Estimates, from a fitted model

Columns: ML-estimated enthalpy of formation ΔH_f [eV/atom]; ML-estimated mean atomic volume [Å³]; ML-estimated Debye temperature θ_D [K]; ML-estimated bulk modulus K [GPa]
CaCu<sub>4</sub>O<sub>5</sub> is -1.29, 11.0, 382, 107
O<sub>8</sub>Y<sub>5</sub> is -3.95, 14.9, 486, 149
CrH<sub>2</sub>LiN<sub>2</sub> is -0.52, 8.9, 543, 53
MgZr is -0.04, 23, 320, 63
Eu<sub>2</sub>Ge<sub>3</sub>Si<sub>4</sub> is -0.44, 20, 323, 71
Si4O15 is -1.71, 14.7, 352, 17.3
Ca<sub>2</sub>F<sub>2</sub>O<sub>2</sub>Pd is -2.89, 13.3, 449, 105
BrHoO is -3.29, 19.9, 234, 46.6
Cr<sub>7</sub>Sb<sub>3</sub> is -0.05, 15.9, 321, 90
O<sub>9</sub>Si<sub>3</sub>TaTl is -2.87, 14.8, 401, 67
B<sub>1.6888</sub>CS<sub>2.5332</sub> is -0.33, 16.1, 392, 29.8
Br<sub>2</sub>Rh is -0.52, 25, 149, 22.7
Br<sub>22</sub>CsMn<sub>6</sub>Rb<sub>9</sub> is -1.69, 34, 144, 15.9
Cu<sub>5</sub>S<sub>5</sub>Sb is -0.29, 18.1, 251, 58
K<sub>3</sub>Se<sub>8</sub>V<sub>2</sub>Yb is -1.18, 29, 154, 20.1
Ga<sub>2</sub>Li<sub>4</sub>O<sub>5</sub> is -2.27, 10.0, 582, 86
CrPd<sub>3</sub> is -0.11, 14.5, 310, 167
Na<sub>1.5</sub>K<sub>0.5</sub>TiCl<sub>6</sub> is -1.94, 26, 204, 15.6
Co<sub>3</sub>Pb<sub>7</sub> is 0.14, 22, 167, 71
OTl (P4<sub>2</sub>/mmc, #131) is -0.76, 17.9, 165, 63
Be<sub>2</sub>Ge (Fm-3m, #225) is -0.09, 12.4, 702, 101
MnNi<sub>5</sub> is -0.12, 11.4, 443, 168
CaCu<sub>4</sub>O<sub>17</sub>P<sub>4</sub>Ti (P42<sub>1</sub>2, #90) is -2.25, 11.6, 525, 90
Cs<sub>2</sub>O<sub>3</sub>Pt is -1.22, 22, 169, 34.1
LuPt<sub>2</sub> (Imma, #74) is -1.01, 17.8, 243, 192
Ca<sub>0.83</sub>Fe<sub>0.17</sub>O is -2.95, 13.4, 568, 122
RuS<sub>1.57</sub>O<sub>0.4</sub> is -0.75, 14.0, 514, 196
CNa<sub>2</sub>S<sub>3</sub> is -0.72, 22, 249, 19.4
ZnErO3 is -2.84, 12.4, 409, 161
GdFeSe3 is -1.22, 22, 226, 64
Sb6Te7 is -0.12, 32, 169, 38.2
LuSi is -0.86, 19.8, 352, 107